1. Sb$_4$SeS$_2$ in R$\bar{3}$m: ML-DFT (r2SCAN) estimated energy gap 0.00 eV